Surrogate-model predictions

The Sn–Se complex (Sn_Al–Se_N) in wurtzite AlN [P63mc, hexagonal] was studied in ML-HSE06, where its binding energy (positive if they attract) (Se_N(0) + Sn_Al(-1) → Se_N–Sn_Al(-1)) equals 1.16 eV.
Within ML-HSE06, the O–Sb complex (O_i–Sb_Ga) in InGaZnO4 [P2/m, monoclinic] (alloy in an ordered configuration) is found to have a binding energy (positive if they attract) (Sb_Ga(+2) + O_i(0) → Sb_Ga–O_i(+2)) of -0.23 eV.
Within surrogate HSE06, the Na–H complex (Na_i–H_i) in alpha-quartz SiO2 [P3221, trigonal] is found to have a binding energy (positive if they attract) (between neutral defects) of 4.47 eV.
Within ML-estimated HSE06, the S–Re complex (S_C–Re_C) in diamond (C) is found to have a binding energy (positive if they attract) (Re_C(+2) + S_C(+2) → Re_C–S_C(+4)) of -2.75 eV.